Approximate values from a learned model for real and hypothetical materials:

With ML-r²SCAN+U, we obtain for rhombohedral In2W3O13 (11-20) (space group R3c) an ionization potential (IP) of 7.97 eV.